1. Au1 Sn1 Sr2 (No. 11): ML-r²SCAN compression modulus 36.7 GPa